Surrogate-model predictions for real and hypothetical materials:

Compound & Symmetry & Case & Method & Remark & Result \\
\hline
R-3 SbI3(01-12) on F-43m GaAs(110), fit 2 & - & - & ML-r²SCAN+rVV10 & this method failed a lab check & work of separation 0.34 J m⁻² \\
Al₆Co₅Pt & No. 65 & - & ML-r²SCAN & - & Drude plasma frequency 4.31 eV \\
Ba₂Ga₉La₃O₂₄Po₂ & No. 30 & one lanthanum and one gallium atom with their lattice sites swapped, charge: 0 & ML-r²SCAN+rVV10 & - & formation energy of a close antisite pair 2.08 eV \\
interface of β-Ga₁.₇₅In₀.₂₅O₃ with β-Ga₁.₅In₀.₅O₃ (substrate: β-AlGaO₃(010)) & - & - & an ML model of a dielectric-dependent hybrid + SOC & this method failed a lab check & band offset VBM(first layer) − VBM(second layer) -0.08 eV \\
Fm-3m K2O(111) on I-42d CuGaSe2(101) & - & - & ML-r²SCAN+rVV10 with HSE06 band edges & - & band offset VBM(film) − VBM(substrate) 0.64 eV \\
GePPr₂ & No. 63 & - & ML-vdW-DF-cx & - & ΔHf -1.22 eV per atom \\
PbI₂ monolayer supported on HfN(100) & - & - & ML-r²SCAN+rVV10 with HSE06 band edges & this method failed a lab check & electron Schottky barrier 0.51 eV \\
BeMgO₄Si(001) surface & No. 62 & - & ML-r²SCAN & - & ionisation energy 6.99 eV \\
kosmochlor (CrNaO₆Si₂) & - & at 300 K & ML-r²SCAN+U & - & lattice thermal conductivity without isotope scattering 9.2 W m⁻¹ K⁻¹ \\
ZnGaTiN3 & P21 & - & ML-r²SCAN & - & effective hole mass 1.71 m_e \\
Fe2MgSc2S5 & Cm & Sc on Fe's site, in the growth that favours it most & ML-r²SCAN with HSE06 band edges & further charges may be stable & defect formation energy E^f for a mid-gap Fermi level 1.41 eV \\
AgO₈Rb₃Se₂ & No. 164 & - & ML-r²SCAN & - & electron effective mass 0.50 m_e \\
Mo(100)/Cu₂ZnSiS₄(110) & - & - & ML-r²SCAN+rVV10 with HSE06 band edges & this method failed a lab check & electron Schottky barrier 1.40 eV \\
CuAu(101) on a GeO₂(101) (rutile structure) substrate & - & - & ML-r²SCAN+rVV10 & this method failed a lab check & work of separation 1.15 J m⁻² \\
ordered AgGaTe₁.₅Se₀.₅ & No. 5 & Au-on-Ag substitution (Au_{Ag}), in the growth that favours it most & ML-r²SCAN+rVV10 with HSE06 band edges & further charges may be stable & defect formation energy E^f for a mid-gap Fermi level 0.36 eV \\
AgCdCuSiTe₄ & No. 82 & Li-on-Cd substitution (Li_{Cd}) & ML-r²SCAN+rVV10 with HSE06 band edges & further charges may be stable & (0/1−) CTL above the VBM 0.04 eV \\